# Machine-learning estimates for real and hypothetical materials (not calculations)

ZnMo₂O₇ (P2/c, #13) / ML-HSE06, on the structure from r2SCAN+U / electronic part of the relative permittivity (ε_el): 3.97
La3CoAl2O9 (P-3m1) / ML-r2SCAN+U and HSE06 / electronic part of the relative permittivity (ε_el): 4.60
α-UOF₄ / ML-DFT-r2SCAN / electronic part of the relative permittivity (ε_el): 2.56
BaAuSbTe3 (P21/m) / ML-r2SCAN and r2SCAN+rVV10 / electronic part of the relative permittivity (ε_el): 13.3
Y₂ZrGe₂Bi₂Te₁₀ (P1, #1) / ML-DFT-HSE06 / electronic part of the relative permittivity (ε_el): 14.3
MgAs₃F₈ (Cm, #8) / ML-DFT-HSE06 / electronic part of the relative permittivity (ε_el): 2.39
RuAsP (Pmn21) / ML-DFT-r2SCAN / electronic part of the relative permittivity (ε_el): 18.9
LiAl3As2S2 (Pc) / ML-DFT-r2SCAN / electronic part of the relative permittivity (ε_el): 5.77
CdHfO3 (C2/c) / ML-HSE06, on the structure from r2SCAN / high-frequency dielectric constant (HSE06): 3.97
YAl(BO₃)₂ (R-3, #148) / ML-DFT-r2SCAN / high-frequency dielectric constant ε_∞ (r2SCAN): 3.16
SbMn₃O₉ (P2₁/m, #11) / ML-DFT-HSE06 / electronic part of the relative permittivity (ε_el): 5.90
La5O2NTe4 (P-1) / ML-DFT-r2SCAN / electronic part of the relative permittivity (ε_el): 7.46